crystal, symmetry, functional, static dielectric constant
sodium silver dysprosium chloride (Na2AgDyCl6), No. 146, ML-DFT-r2SCAN, 7.0